# Estimates from a network trained on simulations (not calculations)

Compound & Space group & Case & Theory & Remark & Ionization potential [eV] \\
\hline
KSbSe$_{2}$(2-10) surface & P-1 & - & ML-DFT-r2SCAN & - & 4.7 \\
Sb$_{12}$SeS$_{20}$(110) surface & I-4 & - & ML-DFT-r2SCAN & - & 5.7 \\
C$_{8}$H$_{18}$BrNO$_{2}$SZn(001) surface & P-1 & - & ML-r2SCAN+rVV10 & - & 5.4 \\
PaCrSr$_{2}$S$_{6}$(010) surface & P2$_{1}$/c & - & ML-r2SCAN+rVV10 & - & 5.8 \\
Ba$_{4}$Ca$_{6}$Sb$_{5}$Au$_{5}$(100) surface & P4$_{2}$/nmc & - & ML-r2SCAN+rVV10 & - & 3.4 \\
Zn2Ge2SbP3 & C2 & (310) surface & ML-DFT-r2SCAN & - & 5.2 \\
GaTe(0001) surface & P6$_{3}$/mmc & - & ML-r2SCAN+rVV10 & - & 5.1 \\
W$_{2}$NdLaN$_{6}$(010) surface & Pc & - & ML-DFT-r2SCAN & 4f levels left out & 5.1 \\
BeSe & P42/mnm & (100) surface & ML-DFT-r2SCAN & - & 6.4 \\
IrGeTe$_{3}$(0001) surface & R-3 & - & ML-r2SCAN+rVV10 & - & 5.0 \\
LiLu$_{3}$SiSe$_{7}$(10-10) surface & P6$_{3}$ & - & ML-DFT-r2SCAN & - & 5.6 \\
Ti2GeWN6 & Cc & (010) surface & ML-DFT-r2SCAN & - & 5.7 \\
RuAsS(100) surface & P2$_{1}$ & - & ML-r2SCAN+D4 & - & 5.3 \\
Ca2Ge & P63/mmc & (10-12) surface & ML-r2SCAN+rVV10 & - & 2.8 \\
HScSi$_{2}$O$_{6}$(110) surface & C2/c & - & ML-DFT-r2SCAN & - & 7.9 \\
Ge$_{24}$N$_{31}$H(10-11) surface & R3m & - & ML-DFT-r2SCAN & - & 5.7 \\